Machine-learning estimates, not calculations

hexagonal Mg(0001) on top of tetragonal TiH2(101) by ML-predicted r²SCAN+rVV10 => ideal work of separation (W_sep) 1.77 J m-2
Y(0001)–RuSi(110) (caesium chloride structure) interface by ML-predicted r²SCAN+rVV10 (remark: this method has passed no lab check, and failed one on pairs that react) => separation work 3.12 J m-2
cubic LaH2(110) on top of cubic Li2Te(110) by ML-predicted r²SCAN+rVV10 (remark: this method failed a lab check: work of separation) => ideal work of separation (W_sep) 0.77 J m-2
cubic HfO2(111) on top of hexagonal MnTe(0001) by ML-predicted r²SCAN+rVV10 => ideal work of separation (W_sep) 0.27 J m-2